Estimates, from a fitted model

For each compound: ML-estimated Debye temperature θ_D [K]; ML-estimated linear expansion coefficient [10⁻⁶/K]; ML-estimated formation enthalpy [eV/atom]
KOsO3: 410 11.5 -1.47
monoclinic RuZn13 (C2/m): 310 21.5 -0.11
Cl3Zr5: 280 12.5 -1.27
Zr2Ni0.14Fe0.86: 250 10.6 -0.21
HfPdGa2: 310 12.7 -0.68
CoSi3Mo4: 490 8.5 -0.45
LaSr0.6Ba0.4NiO4: 370 13.1 -2.69
K3Y3Ge3PdS14: 250 17.1 -1.33
YbBe2Sb2: 260 12.4 -0.45
LuSn2Rh: 240 13.0 -0.75
tetragonal BaIn2Cu2 (I4/mmm): 210 17.8 -0.28
N2SiSn2: 340 9.3 -0.29
SmRuSb3: 240 11.6 -0.65
TiSbRh: 330 8.7 -0.88
Pb0.96Sn0.1Se0.9Te0.04: 170 19.7 -0.47
HfSnIr: 250 9.0 -0.83